According to ML-r2SCAN+rVV10 with HSE06 band edges, a Cu3Au(111) coating on β-NaFeO2-type MgSiN2(100) has an electron injection barrier of 3.42 eV.
According to ML-r2SCAN+rVV10 with HSE06 band edges, Zn(0001) on CaTiO3(001) (orthorhombic perovskite structure) has an electron injection barrier of 0.25 eV.
At the ML-r2SCAN+rVV10 with HSE06 band edges level, Ru(0001) on NaTaO3(010) (orthorhombic perovskite structure) shows an electron injection barrier of 0.47 eV.
At the ML-r2SCAN+rVV10 with HSE06 band edges level, Ni(001) on NaF(110) (rock salt structure) shows an electron injection barrier of 3.16 eV.
At the ML-r2SCAN+rVV10 with HSE06 band edges level, an Au(001) coating on spinel-type ZnGa2O4(001) shows an electron injection barrier of 1.55 eV.
According to ML-r2SCAN+rVV10 with HSE06 band edges, Ag(001) on KMgF3(110) (cubic perovskite structure) has an electron injection barrier of 3.33 eV.
At the ML-r2SCAN+rVV10 with HSE06 band edges level, a Bi(0001) coating on zircon-type YPO4(100) shows an electron injection barrier of 3.52 eV.
According to ML-r2SCAN+rVV10 with HSE06 band edges, a Co(0001) coating on rutile-type SnO2(100) has an electron injection barrier of -0.24 eV.